Estimated by a model fitted to DFT

Within ML-HSE06, Y on C's site next to interstitial Ni in diamond is found to have a binding energy associated with Y_C(0) + Ni_i(+1) → Y_C–Ni_i(+1) of 2.72 eV.
The N_Si-Sc_Si complex in 4H-SiC was studied in surrogate HSE06 (remark: shallow levels aren't counted), where its location of ε(-1/-2) above the valence band edge equals 2.95 eV.
A complex of a Ba_Ga substitution and substitutional Be on the Ga sublattice in beta-Ga2O3 [C2/m] was studied in ML-HSE06, where its reaction energy gain for Ba_Ga(0) + Be_Ga(0) → Ba_Ga–Be_Ga(0) equals 1.44 eV.
Nb substituting for Hf and the Si_Hf substitutional defect side by side in polar orthorhombic HfO2 was studied in ML-HSE06 (remark: shallow levels aren't counted), where its ε(-1/-2) referenced to the valence band edge equals 5.02 eV.
C on Zr's site next to C on Zr's site in monoclinic ZrO2 [P21/c] was studied in ML-HSE06 (remark: shallow levels aren't counted), where its E(+2/+1) − E_VBM equals 0.81 eV.
Ge(Si) diffusing via V(Si) in orthorhombic NiSi was studied in surrogate r2SCAN, where its migration barrier equals 1.6 eV.
Within ML-HSE06, N on O's site next to interstitial F in wurtzite ZnO (remark: shallow levels aren't counted) is found to have a transition level above valence band (+2/+1) of 0.79 eV.
The nearest-neighbour configuration of the Se_O substitutional defect and Al occupying one Ti site in rutile TiO2 was studied in ML-estimated HSE06 (remark: shallow levels aren't counted), where its +3/+1 level, VBM-referenced equals 0.95 eV.
Within ML-predicted HSE06, a single Cu interstitial next to the S-on-O substitution in α-Al2O3 is found to have a binding energy (positive if they attract) (S_O(+2) + Cu_i(+2) → S_O–Cu_i(+4)) of -0.92 eV.
Within estimated HSE06, the P_Si-Cu_i complex in alpha-quartz SiO2 is found to have a pair binding energy (P_Si(-1) + Cu_i(-1) → P_Si–Cu_i(-2)) of 0.47 eV.
Within ML-HSE06, the Ag_Al-Si_Al complex in wurtzite AlN is found to have a binding energy (positive if they attract) (Ag_Al(0) + Si_Al(+1) → Ag_Al–Si_Al(+1)) of 0.33 eV.
The Fe interstitial and the Li interstitial side by side in diamond cubic Si [Fd-3m] was studied in ML-predicted HSE06, where its binding energy with the Fermi level at the valence band's top equals -0.25 eV.
Within ML-predicted HSE06, a complex of an extra O atom between lattice sites and the Na_Ge substitutional defect at nearest-neighbour separation in hexagonal GeO2 is found to have a binding energy of the pair in charge state +1 of 3.19 eV.
An interstitial Mn atom in the first coordination shell of an empty Ge lattice site in diamond-cubic Ge [Fd-3m] was studied in surrogate HSE06, where its complex binding energy, v_Ge(-2) + Mn_i(+1) → v_Ge–Mn_i(-1) equals 2.66 eV.
Vanadium migration by the interstitial mechanism in SiGe [F-43m] (ordered zinc-blende, charge -1) was studied in ML-DFT (r2SCAN), where its migration barrier equals 1.25 eV.
Cu_Zn–V_Zn pair [-2] in ZnTe [F-43m] (zinc-blende) was studied in ML-HSE06, where its activation energy for migration equals 1.22 eV.